Learned estimates of DFT results for possibly hypothetical materials (not calculations):

[ML-r2SCAN] Ni₂Pt₃Zn₄Ir (#115): cell volume per atom = 13.5 A^3/atom
[ML-r2SCAN+rVV10] Ge2Br3Cl (C2/m): cell volume per atom = 29.1 A^3/atom
[ML-r2SCAN] La2VS2 (C2/m): cell volume per atom = 24.2 A^3/atom
[ML-r2SCAN] AgAsO₃ (#227): cell volume per atom = 11.2 A^3/atom